Learned estimates of DFT results for known or invented materials (not calculations):

ML-r²SCAN+rVV10 predicts that CoAl(110) on SiO2(001) (α-cristobalite structure) (remark: this method failed a lab check) has a work of separation of 2.0 J m-2.
ML-r²SCAN predicts that a single Sc ↔ C site swap in orthorhombic C4 Pd1 Sc3 [#71] (charge: 0) has an energy required to interchange two atoms on nearby lattice sites of 5.5 eV.
ML-r²SCAN+rVV10 predicts that triclinic C₁₈H₁₄N₂O₄S [#2] has a hole effective mass m_h* of 10 m₀.
ML-r²SCAN gives monoclinic C3 V2 Zr2 [#12] a ΔE_f of -0.8 eV/atom.
ML-r²SCAN with HSE06 band edges gives HfPd3 on CdS(0001) (remark: this method failed a lab check) an n-type barrier height of 0.1 eV.
ML-r²SCAN predicts that the tetragonal Cu5 Si3(321) surface [#140] has an E_vac − E_F of 4.7 eV.
ML-r²SCAN+rVV10 gives orthorhombic BaZnOS(110) on tetragonal BaTiO₃(210) (remark: this method failed a lab check) a work of separation of 1.8 J m-2.
ML-r²SCAN+rVV10 with HSE06 band edges predicts that a tetragonal AgAlS₂(110)/trigonal SrZn₂As₂(0001) heterostructure has a valence band discontinuity ΔE_v (positive if higher in the film) of -1.4 eV.
ML-r²SCAN+rVV10 with HSE06 band edges gives V_As in orthorhombic As1 Ca1 P1 Sn1 [#24] (growth conditions giving the lowest defect formation energy) (remark: further charges may be stable) an energy of defect formation with the Fermi level at the gap centre of 1.5 eV.
ML-r²SCAN predicts that rhombohedral Au1 Ir1 O4 [#166] (remark: without LO-TO splitting) has a highest Γ-point phonon frequency of 677 1/cm.
ML-PBEsol gives Ag2CuPdF6 [P21/c] a low-frequency dielectric constant of 9.
ML-r²SCAN with HSE06's shift gives amorphous Ge₂₁Te₁₃S₆₆ (at.%) (remark: a learned potential made the glass; this method failed a lab check) an estimated Tauc band gap of 1.7 eV.